Estimates from a network trained on simulations for known or invented materials

[ML-r²SCAN+rVV10 with HSE06 band edges] hexagonal Sr(0001) deposited on trigonal MgCl2(0001) (remark: this method failed a lab check): n-type Schottky barrier = 0.5 eV
[ML-RPBE] HfZr8SbN3 (space group Pm), (101) surface: energy of nitrogen adsorption with the revised Perdew–Burke–Ernzerhof (RPBE) functional = -2.8 eV
[ML-r2SCAN meta-GGA] Bi6TeO12 (space group R-3), at 300 K: isotopically pure lattice thermal conductivity = 2.4 W/mK
[ML-r²SCAN+rVV10] C10H20SrN2O8S2 (space group P-1) (remark: without LO-TO splitting): highest-frequency Γ mode without LO–TO splitting = 3526 cm-1
[ML-r2SCAN meta-GGA] (101) Tb3TaCo2Si7 surface (space group Pnma): work function = 3.9 eV
[ML-DFT (PBEsol)] Ta35WC18 (space group Cm), (001) surface: surface formation energy = 3.3 J/m^2
[ML-r²SCAN with HSE06 band edges] V3Ge on SiGe(001) (remark: this method failed a lab check): n-type Schottky barrier = 0.6 eV
[ML-r²SCAN+rVV10 with HSE06 band edges] Fm-3m BaF2(111) on P-3m1 BaMg2Sb2(0001): valence-band offset (film minus the substrate) = -6.1 eV
[ML-r2SCAN meta-GGA] (110) Rb5AuO surface (space group C2/c): surface formation energy = 0.1 J/m^2
[ML-r²SCAN+rVV10 with HSE06 band edges] monolayer WSSe (Se side down) in contact with In(101) (remark: this method failed a lab check): n-type Schottky barrier = 0.7 eV
[ML-HSE06 hybrid DFT] SrBeAs27F7 (space group R-3m): estimated E_gap = 1.3 eV
[ML-r²SCAN with HSE06 band edges] KNa2BO3 (space group Pmmn), boron-site silicon (Si_B), in the growth environment that most promotes this defect (remark: further charges may be stable): formation energy (EF = Eg/2) = 1.8 eV
[ML-r²SCAN+U on a learned potential's paths] RaMn2O(AsO4)2 (space group C2), radium diffusion via vacancies, ion charge: 2, path: the easiest: migration barrier = 1.8 eV
[ML-r²SCAN+rVV10] NbCa3 (space group Cmcm): ħω_p = 2.3 eV
[ML-r2SCAN meta-GGA] Ti4Hf2Sn3C3 (space group C2/c): ħω_p = 4.0 eV
[ML-r²SCAN+rVV10 with HSE06 band edges] tetragonal TlInSe2(100)/orthorhombic PtO2(100) junction: valence-band offset (film minus the substrate) = 0.8 eV
[ML-HSE06 hybrid DFT] Cr2SiO4 (space group Fddd), (001) surface, from the bulk band edges: ionization potential (IP) = 6.4 eV
[ML-r²SCAN+rVV10 with HSE06 band edges] CdZn3O4 (space group P-4m2), oxygen antisite on the zinc site (O_Zn) (remark: further charges may be stable): (0/+) defect level above the top of the valence band = 0.9 eV
[ML-r²SCAN+rVV10 with HSE06 band edges] I-42d CuAlSe2(101) on F-43m ZnS(100): valence-band offset (film minus the substrate) = 0.9 eV
[ML-r2SCAN meta-GGA] SrAl4As2O12 (space group I4/m): mh* = 2.2 m_e
[ML-r²SCAN+rVV10 with HSE06 band edges] monolayer phosphorene in contact with Cd(10-10) (remark: this method failed a lab check): n-type Schottky barrier = 0.3 eV
[ML-r2SCAN meta-GGA] Sc2TaCo9 (space group R-3m): formation energy per atom = -0.1 eV per atom
[ML-r2SCAN meta-GGA] YSc16V8Au8N7 (space group C2): estimated E_gap = 0.0 eV
[ML-r2SCAN meta-GGA] CaMnGa3 (space group I-4m2): ħω_p = 3.8 eV